Machine-learning estimates, not calculations

ML-r2SCAN+rVV10 predicts that PdSb2(110) with a TaSb2(001) overlayer has a work of separation of 2.29 J/m². ML-r2SCAN+rVV10 predicts that Nd(0001) with a NbB2(0001) overlayer has a work of separation of 3.57 J/m². ML-r2SCAN+rVV10 gives Rh(001) on TiSi2(111) (C54 structure) (remark: this method has passed no lab check, and failed one on pairs that react) a work of separation of 5.27 J/m². ML-r2SCAN+rVV10 predicts that CaWO4(101) with an Ag(111) overlayer (remark: this method failed a lab check: work of separation) has a work of separation of 0.54 J/m². ML-r2SCAN+rVV10 predicts that CuAl2(101) with a LaRh(001) overlayer has a work of separation of 2.7 J/m². ML-r2SCAN+rVV10 predicts that CaCrO4(100) with a Pm(0001) overlayer (remark: this method failed a lab check: work of separation) has a work of separation of 2.86 J/m². ML-r2SCAN+rVV10 gives Nb3Au(100) with a HgIn(01-12) overlayer a work of separation of 2.53 J/m². ML-r2SCAN+rVV10 gives AlTi4N3(0001) with a HoHg(110) overlayer a work of separation of 3.18 J/m². ML-r2SCAN+rVV10 gives SiTe2(0001) with a MgAg(110) overlayer a work of separation of 1.29 J/m². ML-r2SCAN+rVV10 gives IrSb3(110) with a Li2Te(110) overlayer a work of separation of 0.77 J/m². ML-r2SCAN+rVV10 gives R-3m Bi(0001) on P-3m1 Ag2BaS2(0001) (remark: this method failed a lab check: work of separation) a work of separation of 0.63 J/m². ML-r2SCAN+rVV10 gives Fe2B(001) with a MgCu2(100) overlayer a work of separation of 3.18 J/m². ML-r2SCAN+rVV10 predicts that AgTcO4(101) with a WB2(0001) overlayer (remark: this method failed a lab check: work of separation) has a work of separation of 3.51 J/m². ML-r2SCAN+rVV10 predicts that AgBr(100) with a NdSe(100) overlayer (remark: this method failed a lab check: work of separation) has a work of separation of 1.16 J/m². ML-r2SCAN+rVV10 predicts that MgB9N(10-11) with a TaSb2(001) overlayer (remark: this method failed a lab check: work of separation) has a work of separation of 3.31 J/m². ML-r2SCAN+rVV10 gives Pt(100) with a CrB4(001) overlayer a work of separation of 5.03 J/m². ML-r2SCAN+rVV10 gives YIr2(111) with a LuMg(111) overlayer a work of separation of 4.59 J/m². ML-r2SCAN+rVV10 gives ZnGa2Se4(100) with a Ti2GaN(0001) overlayer (remark: this method failed a lab check: work of separation) a work of separation of 2.29 J/m². ML-r2SCAN+rVV10 predicts that Ge(110) with a ZrSi2(010) overlayer (remark: this method failed a lab check: work of separation) has a work of separation of 2.5 J/m². ML-r2SCAN+rVV10 gives Rb2P3(111) with a CaMg2As2(10-11) overlayer a work of separation of 0.49 J/m². ML-r2SCAN+rVV10 predicts that Ag2SO4(111) with a VN(100) overlayer (remark: this method failed a lab check: work of separation) has a work of separation of 0.84 J/m². ML-r2SCAN+rVV10 predicts that P-3m1 SrMg2Bi2(0001) on R-3 MgPSe3(0001) has a work of separation of 0.29 J/m². ML-r2SCAN+rVV10 predicts that PbF2(111) with a TiRe(100) overlayer (remark: this method failed a lab check: work of separation) has a work of separation of 1.98 J/m². ML-r2SCAN+rVV10 predicts that BaGeO3(001) with a Fe(100) overlayer (remark: this method failed a lab check: work of separation) has a work of separation of 0.77 J/m².